Surrogate-model predictions for possibly hypothetical materials

Within ML-HSE06, C3H12BiCl3Sb6S3 (space group Cc, monoclinic) is found to have a predicted energy gap of 2.28 eV. (Gd,Yb)Ox-inserted amorphous SiO2/HfO2 (inserted cations: 50% Gd, 50% Yb) was studied in ML-r²SCAN (remark: a learned potential made the glass; this method failed a lab check; the HfO2 is largely crystalline), where its ΔVT equals -0.374 V. the (110) SZnIn surface (space group F-43m, cubic) was studied in ML-r²SCAN, where its electron work function equals 4.02 eV. Within ML-r2SCAN+rVV10, the (010) surface of CsCdThPSe2 (space group Cmc21) is found to have a valence band maximum below the vacuum level of 2.56 eV.